Surrogate-model predictions

hexagonal NbAu2(10-10)/cubic NbC(100) stack by ML-estimated r2SCAN+rVV10 → work of separation 3.5 J/m²
B2 HoHg(100)/CdI2-type PdTe2(0001) stack by ML-estimated r2SCAN+rVV10 → work of separation 2.71 J/m²
Ca(001) deposited on β-YF3-type YF3(010) by ML-estimated r2SCAN+rVV10 (remark: this method failed a lab check: a work of adhesion's change between two substrates) → work of separation 0.73 J/m²
CaF2-type NiSi2(111)/pyrite-type PdSb2(100) stack by ML-estimated r2SCAN+rVV10 → work of separation 1.34 J/m²
orthorhombic AuSn4(110)/hexagonal Hf(10-10) stack by ML-estimated r2SCAN+rVV10 → work of separation 2.88 J/m²
Pm-3m HoTl(111) on Fd-3m ZrMo2(111) by ML-estimated r2SCAN+rVV10 → work of separation 3.77 J/m²
hexagonal ZrB2(10-11)/tetragonal CoGa3(111) stack by ML-estimated r2SCAN+rVV10 → work of separation 2.59 J/m²
tetragonal TiAl(001)/hexagonal WSe2(0001) stack by ML-estimated r2SCAN+rVV10 (remark: this method failed a lab check: work of separation) → work of separation 1.67 J/m²